| formula | symmetry | case | method | remark | result |
|---|---|---|---|---|---|
| orthorhombic K2Sb3Te3Se3 | Pbcm | (010) surface plane | ML-r2SCAN+rVV10 | - | electron work function 4.09 eV |
| amorphous Nb0.7Mg0.3O2.05 on GaN | - | - | ML-r2SCAN with hybrid band edges | a learned potential made the glass; this method failed a lab check | electron tunneling barrier 1.04 eV |
| crystalline TiN on amorphous Al2O3 | - | - | ML-r²SCAN | a learned potential made the glass | unrelaxed work of separation 1.28 J/m² |
| cubic CaS(100)/rhombohedral PdCoO2(01-12) interface | - | - | ML-r2SCAN+rVV10 | this method failed a lab check | interfacial work of separation 0.83 J/m² |
| AgTaO3–SrZrO3 heterointerface, (001) orientation, at the in-plane lattice constant of BaSnO3 | - | - | an ML model of a dielectric-dependent hybrid with spin–orbit coupling | this method failed a lab check | conduction band offset of the second layer with respect to the first layer 1.75 eV |
| tetragonal Cd2TlRbO4 | I4/mmm | - | ML-r²SCAN | - | electron band mass 0.232 m₀ |
| tetragonal SiS2 | I-42d | F_S, in the growth regime where the defect forms most readily | ML-r2SCAN with HSE06 band edges | further charges may be stable | formation energy with the Fermi level at midgap 1.57 eV |
| orthorhombic Zn4HgTe5 | Cmc2_1 | - | ML-r2SCANh | - | ε_inf 7.85 |
| a-Ge3As7 | - | - | ML-HSE06 | a learned potential made the glass | estimated E_gap (excl. tail states) 1.63 eV |
| largely disordered NiRu on amorphous ZrO2 | - | - | ML-r²SCAN | a learned potential made the glass | unrelaxed work of separation 1.96 J/m² |
| AlSb–In0.125Al0.875As0.3125Sb0.6875 heterointerface, (110) orientation, at the in-plane lattice constant of InP0.75Sb0.25 | - | - | ML-HSE06 with spin–orbit coupling | this method failed a lab check | conduction band offset of the second layer with respect to the first layer 0.02 eV |
| orthorhombic MoRb3O4F | Pnma | - | ML-HSE06 | - | estimated band-gap energy 5.92 eV |